# Estimates from a network trained on simulations (not simulated directly)

[ML-r²SCAN+SOC] Cd2CeO8H8 (space group P2_1/c, monoclinic): valence spin splitting coefficient α = 0.0000 eV Å
[ML-r²SCAN+SOC] BiNaSrSe3 (space group P2_1/m, monoclinic): valence spin splitting coefficient α = 0.0000 eV Å
[ML-r²SCAN+SOC] Cr2AgRb3O8 (space group P-3m1, trigonal): valence spin splitting coefficient α = 0.0000 eV Å
[ML-r²SCAN+SOC] CuTlF3 (space group Cmcm, orthorhombic): valence spin splitting coefficient α = 0.0000 eV Å
[ML-r²SCAN+SOC] InSeO4H (space group P-1, triclinic): valence spin splitting coefficient α = 0.0000 eV Å
[ML-r²SCAN+SOC] K2H6PtSe3S3 (space group C2/m, monoclinic): valence spin splitting coefficient α = 0.0000 eV Å
[ML-r²SCAN+SOC] AlHg2AgS4 (space group I-42m, tetragonal): valence spin splitting coefficient α = 0.2357 eV Å
[ML-r²SCAN+SOC] Au3Ag11CeSr2Se11 (space group P-1, triclinic): valence spin splitting coefficient α = 0.0000 eV Å
[ML-r²SCAN+SOC] Cd4TeSeO10 (space group C2/c, monoclinic): valence spin splitting coefficient α = 0.0000 eV Å
[ML-r²SCAN+SOC] Zn6As2NCl3 (space group C2/m, monoclinic): valence spin splitting coefficient α = 0.0000 eV Å
[ML-r²SCAN+SOC] Pb2Sb4SiO10 (space group P42/mbc): valence spin splitting coefficient α = 0.0000 eV Å
[ML-r²SCAN+SOC] C12H14AgF6Na6P (space group C2/c, monoclinic): valence spin splitting coefficient α = 0.0000 eV Å
[ML-r²SCAN+SOC] La2ZrN2Se2 (space group I4/mmm): valence spin splitting coefficient α = 0.0000 eV Å
[ML-r²SCAN+SOC] Na5RbBr6 (space group C2/m, monoclinic): valence spin splitting coefficient α = 0.0000 eV Å
[ML-r²SCAN+SOC] Rb2CuAlP2 (space group Ibam): valence spin splitting coefficient α = 0.0000 eV Å
[ML-r²SCAN+SOC] GaCeBa2S5 (space group Cmc2_1, orthorhombic): valence spin splitting coefficient α = 0.0805 eV Å